# Predictions of a model fitted to DFT for materials that may not exist (not calculations)

| crystal | symmetry | system | theory | remark | result |
|---|---|---|---|---|---|
| InₓGa₁₋ₓAs (x = 0.375)/Al₀.₆₂₅Ga₀.₃₇₅As₀.₇₅Sb₀.₂₅ heterojunction grown on InAs(001) | - | - | ML-HSE06 with spin–orbit coupling | this method failed a lab check | electron barrier from the first layer into the second 0.84 eV |
| amorphous Ge29Tl8S63 | - | - | ML-r2SCAN+rVV10 | a learned potential made the glass | Young's modulus 17.4 GPa |
| orthorhombic Ca₂SnO₄ | Imma | Ca vacancy hopping, ion charge: 2, path: the easiest | ML-HSE06 on a learned potential's paths | - | migration barrier 0.67 eV |
| Rb8CrCu4Mo7O32 | Cmce | - | ML-r2SCAN+U | - | bulk modulus 32.7 GPa |
| Nb₂AlC/Si(111) stack, with Zr segregation | - | - | ML-r2SCAN with HSE06 band edges | this method failed a lab check | electron barrier 0.29 eV |
| Si₁₋ₓGeₓ (x = 0.03125)/Si₁₋ₓGeₓ (x = 0.0625) heterojunction grown on Ge(001) | - | - | ML-HSE06 with spin–orbit coupling | this method failed a lab check | hole barrier from the first layer into the second -0.02 eV |
| Cu2ZnGeTe4 | I-4 | interstitial H, in the growth that favours it most | ML-r2SCAN+rVV10 with HSE06 band edges | further charges may be stable | formation energy with Fermi level in mid gap 1.78 eV |
| orthorhombic In₂TiO₅ | Pnma | point defect Zr(Ti) | ML-r2SCAN with HSE06 band edges | further charges may be stable | transition level above valence band (0/-1) 4.19 eV |
| amorphous As26Sn42Si32 | - | - | ML-r2SCAN+rVV10 | a learned potential made the glass | density 5.14 g/cm³ |
| monoclinic Ni₂PtPd(100) | P2₁/m | - | ML-RPBE | - | adsorption energy of O by RPBE 0.90 eV |
| La2Ir5Cu5 | Pmmm | - | ML-r²SCAN | - | plasma frequency 3.61 eV |
| triclinic Cs₈Fe₈SnGe₁₅O₄₈ | P1 | - | ML-r2SCAN+U and HSE06 | - | static permittivity 7.9 |